Estimates for ideal, clean interfaces

Within ML-r2SCAN+rVV10, cubic Pd3Sn(100) grown on tetragonal CuAu(001) is found to have a work of separation of 4.4 J/m².